compound; space group; system; functional; remark; result
Gd3Ti2Ga3; P63/mcm; -; ML-r²SCAN; -; shear elastic modulus 45.1 GPa
amorphous germanium lanthanum oxide (La/(Ge+La) = 0.02); -; -; ML-r²SCAN; a learned potential made the glass; ΔE_f -2.12 eV per atom
Cu2(PO4)F; C2/c, #15; Cu vacancy (V_Cu) diffusion, ion charge: 2, path: the easiest; ML-r2SCAN on a learned potential's paths; -; diffusion energy barrier 0.86 eV
Be2ThGeN4; I-42m; -; ML-HSE06; -; estimated electronic band gap 3.60 eV
Ba2Fe2SiO7; Cmm2, #35; -; ML-r2SCAN+U and HSE06; -; static dielectric constant κ 10.6
Hf2MoTm3(0001); R-3m, #166; -; ML-RPBE; -; DFT (RPBE) adsorption energy for N* -2.58 eV
Cs3CaZrCu6Se9; P4/mmm, #123; -; ML-HSE06; -; estimated electronic band gap 0.00 eV
silicon/ZnxMg1−xS (x = 0.0625) heterostructure, coherently strained to (110)-oriented GaAs; -; -; ML-HSE06 + spin-orbit coupling; this method failed a lab check; conduction band offset ΔE_c (positive if lower in Si) 0.60 eV
MoUTe4(111); Pbcn, #60; -; ML-r²SCAN; -; ionisation energy 4.74 eV
ZrScAs2(10-10); P6_3mc, #186; -; ML-r²SCAN; -; work function Φ 4.13 eV
RbIrI3; R3m; -; ML-r2SCAN+rVV10; without LO-TO splitting; ω_max(Γ) 175 cm^-1
Cs2KAm2Si4O14; Cmmm, #65; -; ML-r²SCAN; without LO-TO splitting; ω_max(Γ) 1076 cm^-1